Estimates, from a fitted model

compound | ML-estimated forbidden gap [eV]
YRhO3: 1.83
NaCaP (F-43m): 1.80
Cs2Ti0.99Pt0.01Br6: 1.70
Ag2CdZn3Ga0.6Al1.4S8: 2.88
La9.41Gd0.59Se14O: 1.99
CrAgSe0.4S1.6: 0.88
Cu2Sn0.66Si0.34S3: 1.37
In0.9Ga0.1As: 0.48
Cs2SrV2Se11: 1.22
PbF0.55Se0.35S0.09Hf0.01: 1.22
LaZr3N5: 1.65
Sn0.2Ge0.8H4: 6.32
KPGe (P63mc): 1.28
CuGa0.98Sn0.02S2 (I-42d): 2.41
CuInS1.842Te0.158: 1.37
Ga6C3N2: 1.40
RbZnPO4: 6.34
Ba6Cs2Sb2Ge3Se16: 1.91
Cs3AgTeS9: 2.23
SrMgSiSe4: 3.21
Be0.9Cd0.1Zn4Se5: 2.98
TbGa1.8In1.2S6: 2.44
Cs2Pt0.96Pd0.04I6: 1.24
Cs3Sb0.18Bi1.82Cl9: 3.05
NaK2BiCl6: 3.21
BaTe4Ag2Ge: 0.93
Te0.93CdS0.07: 1.46
KScTe2: 1.67
Sr3Mg3Fe2S3O14: 2.97
Tl7Si3Te9As5S8: 1.26
Cs2Pt(NO3)6: 2.80
Cu0.98Cd0.02O: 1.41